compound, symmetry, functional, slope of ln(magnetic moment) vs. ln(volume)
CuSO4, #15, ML-r²SCAN+U, 0.0
Pt2NiAl7, #8, ML-r2SCAN, 1.6
NbInIr2, Cmcm, ML-r2SCAN, 2.7